Within ML-r2SCAN meta-GGA, La12Co6Al in Im-3 is found to have a plasma frequency of 1.89 eV.
a (310)-oriented SrHg8Cd7O16 surface in C2/m was studied in ML-r2SCAN meta-GGA, where its ionization energy equals 5.12 eV.
Within ML-r2SCAN+rVV10 with HSE06 band edges, monolayer Sb2Te3 in contact with Ru(0001) (remark: this method failed a lab check) is found to have an electron barrier of -0.26 eV.
a FeCo(110) contact on RbF(100) was studied in ML-r2SCAN+rVV10 with HSE06 band edges (remark: this method failed a lab check), where its electron barrier equals 2.66 eV.
C14H8Br2O2 in P21212 was studied in ML-r2SCAN+rVV10, where its hole mass equals 5.6 m_e.
La3Rh2As4 in C2/m was studied in ML-r2SCAN meta-GGA, where its bulk modulus equals 92 GPa.
Te on As's site in Li3HoAs2 in P-3m1 was studied in ML-r2SCAN with HSE06 band edges (remark: further charges may be stable; 4f levels left out), where its transition level above valence band (+1/0) equals 0.42 eV.
RbLiPuCl5 in C2/c was studied in ML-r2SCAN+rVV10, where its mean electron effective mass equals 21.4 m_e.